{"compound": "Pt8Zn2As", "space_group": "P4/mmm", "method": "ML-r2SCAN meta-GGA", "ΔEf [eV per atom]": -0.3}
{"compound": "tetragonal ordered Cs1.5Li1.5GdBr6", "space_group": "I-4, no. 82", "method": "ML-r2SCAN meta-GGA", "ΔEf [eV per atom]": -2.0}
{"compound": "monoclinic NaInW2O8 (sodium indium tungstate)", "space_group": "C2, no. 5", "method": "ML-r2SCAN meta-GGA", "ΔEf [eV per atom]": -2.2}
{"compound": "rhombohedral Rb2PuTa3O12 (rubidium plutonium tantalum oxide)", "space_group": "R-3m, no. 166", "method": "ML-r²SCAN+U", "ΔEf [eV per atom]": -2.8}
{"compound": "hexagonal MgMo2C3 (magnesium molybdenum carbide)", "space_group": "P6_3/mmc, no. 194", "method": "ML-r2SCAN meta-GGA", "ΔEf [eV per atom]": 0.1}
{"compound": "triclinic FeB3As4O16", "space_group": "P-1, no. 2", "method": "ML-r²SCAN+U", "ΔEf [eV per atom]": -1.8}
{"compound": "C10H8B2N4F4", "space_group": "C2/m", "method": "ML-r²SCAN+rVV10", "ΔEf [eV per atom]": -0.6}
{"compound": "monoclinic Al2Ga2Rh2O9 (aluminum gallium rhodium oxide)", "space_group": "C2/m, no. 12", "method": "ML-r²SCAN+rVV10", "ΔEf [eV per atom]": -2.1}